Properties predicted by machine learning for real and hypothetical materials (not simulated directly).

Crystal & Method & Density [g/cm³] \\
\hline
amorphous GaSiSbSeS (atomic ratio Ga:Si:Sb:Se:S = 8:5:13:18:56) & an ML model of a learned potential & 3.4 \\
amorphous As27S24Si17Te24Se8 & an ML model of a learned potential & 3.6 \\
amorphous Ga–Ti–O (27.3 at.% Ga, 10.6 at.% Ti and 62.1 at.% O) & an ML model of a learned potential & 4.3 \\
amorphous SiSeS (atomic ratio Si:Se:S = 27:14:59) & an ML model of a learned potential & 2.0 \\
amorphous Si–Mg–Sc–O (18.6 at.% Si, 16.2 at.% Mg, 4.7 at.% Sc and 60.5 at.% O) & an ML model of a learned potential & 2.7 \\
amorphous Si–Y–Ta–O–N (30.7 at.% Si, 4.3 at.% Y, 1.1 at.% Ta, 50.5 at.% O and 13.4 at.% N) & an ML model of a learned potential & 3.0 \\
amorphous SiTeSe (atomic ratio Si:Te:Se = 17:23:60) & an ML model of a learned potential & 4.0 \\
amorphous SiAsTe (atomic ratio Si:As:Te = 34:6:60) & an ML model of a learned potential & 4.2 \\